Estimated by a model fitted to DFT

Formula  Functional  Remark  Work of separation W$_{sep}$ [J m⁻²]
P213 PdGa(100) on P63mc CdS(11-20)  estimated r2SCAN+rVV10  this method failed a lab check: work of separation  1.16
Fm-3m Pb(110) on P63/mmc PtSn(10-10)  estimated r2SCAN+rVV10  -  1.48